Compound, Space group, System, Theory, Remark, E_form at the VBM (q = 0) [eV]
Ga2Ag2Te3Se, No. 5, "Ag-site vacancy, at the defect's most favorable μ limit", ML-r2SCAN+rVV10 with HSE06 band edges, further charges may be stable, 0.58
GeO2, P42/mnm, "C on O's site, in the growth that favours it most", ML-r2SCAN with HSE06 band edges, further charges may be stable, 4.97
Pb3Na2S4, No. 12, "substitutional F on the S site, at the defect's most favorable μ limit", ML-r2SCAN with HSE06 band edges, further charges may be stable, 1.33
Cu2WS4, I-42m, "Mg on Cu's site, in the growth that favours it most", ML-r2SCAN+rVV10 with HSE06 band edges, further charges may be stable, 2.52
CaFe2O4-type Y2SrO4, -, "substitutional Zn on the Y site, at the defect's most favorable μ limit", ML-r2SCAN with HSE06 band edges, further charges may be stable, 1.88
AlSb, P63mc, "Sn on Sb's site, in the growth that favours it most", ML-r2SCAN+rVV10 with HSE06 band edges, further charges may be stable, 0.96
CuCaP, No. 194, "substitutional La on the Ca site, at the defect's most favorable μ limit", ML-r2SCAN with HSE06 band edges, further charges may be stable, 0.83
GaInO3, No. 194, "substitutional Sn on the In site, at the defect's most favorable μ limit", ML-r2SCAN with HSE06 band edges, further charges may be stable, 0.19
TlYS2O8, No. 164, "interstitial O, at the defect's most favorable μ limit", ML-r2SCAN with HSE06 band edges, further charges may be stable, 3.15
HfBa2O4, No. 139, "substitutional N on the O site, at the defect's most favorable μ limit", ML-r2SCAN with HSE06 band edges, further charges may be stable, 1.63
BaCaZn2O2Se2, P3m1, "Se vacancy, in the growth that favours it most", ML-r2SCAN with HSE06 band edges, further charges may be stable, 1.81
MgSn(BO3)2, R-3, "N on O's site, in the growth that favours it most", ML-r2SCAN with HSE06 band edges, further charges may be stable, 2.86